At the ML-r2SCAN shifted to the HSE06 gap level, ZnYIO6 (P-31c, No. 163) shows an estimated E_onset − E_g of 0.457 eV.